ML estimates for known or invented materials:

1. PdS6Sc3 in R-3: ML-r2SCAN ε_2^inter(1.5 eV) 5.77
2. Ba2Co10AgBiAs6 in Pnma: ML-r2SCAN ε_2^inter(1.5 eV) 22.8
3. Sr3Ho2In9Pt4 in P-43m: ML-r2SCAN ε_2^inter(1.5 eV) 26.4
4. Ge3PS4Sb8 in R-3m: ML-r2SCAN ε_2^inter(1.5 eV) 33.6